- O11 P2 W2 (Pnma), B$_{\mathrm{O}}$: ML-r2SCAN with HSE06 band edges (remark: further charges may be stable) (+/0) donor level above the valence band 3.21 eV
- Cu1 S2 Sc1 (P3m1), F$_{\mathrm{S}}$: ML-r2SCAN with HSE06 band edges (remark: further charges may be stable) (+/0) donor level above the valence band 1.85 eV
- CdGa4As4O (R3m), B on Ga's site: ML-DD-RSH-CAM (remark: further charges may be stable) (+/0) donor level above the valence band 0.01 eV
- Cu2 Hg1 S1 Si1 Te3 (Cm), La$_{\mathrm{Hg}}$: ML-DD-RSH-CAM (remark: further charges may be stable) (+/0) donor level above the valence band 0.90 eV